formula, method, remark, electron barrier [eV]
I4/mmm Mn2Au(001) on R-3m LaSb5O12(10-14), ML-r2SCAN+rVV10 with HSE06 band edges, this method failed a lab check, 1.25
I4/mmm TiGa₃(112)/Amm2 BaTiO₃(100) interface, ML-r2SCAN+rVV10 with HSE06 band edges, this method failed a lab check, 0.33